ML estimates for real and hypothetical materials (not calculations):

Task: estimate the ML-HSE06 hybrid DFT result for Cl on S's site in TiS2 (P42/mnm) (remark: further charges may be stable).
Answer: (0/+1) defect level above the top of the valence band 0.61 eV

Q: What does ML-r2SCAN meta-GGA give for the a-Al2O3–largely disordered Mg3Nb interface, with 2 interfacial O atoms per nm² (remark: a learned potential made the glass)?
A: The work of separation W_sep without relaxation is 2.72 J/m2.

Q: What does ML-r²SCAN+rVV10 give for P6_3/mmc Os(0001) deposited on Cmc2_1 BaZnF4(010) (remark: this method failed a lab check)?
A: The work of interfacial separation is 0.55 J/m2.

Task: estimate the ML-r²SCAN+rVV10 result for the (10-11) surface of Pd4Ca3 (R-3).
Answer: work function Φ 2.97 eV

Task: estimate the ML-r2SCAN meta-GGA result for NiSi deposited on InAlP2(001).
Answer: specific interfacial energy 1.23 J/m2

Q: What does ML-r²SCAN+rVV10 give for a neutral Te vacancy in MgBeTe2 (R3m) (Te-rich)?
A: The E_form is 3.50 eV.

Q: What does ML-r²SCAN+rVV10 with HSE06 band edges give for the Pb(001)–PbWO4(101) interface?
A: The Schottky barrier Φn is 1.84 eV.

Task: estimate the ML-r2SCAN meta-GGA result for the a-SiO2–Pt3Pd interface (remark: a learned potential made the glass).
Answer: work of separation W_sep without relaxation 0.43 J/m2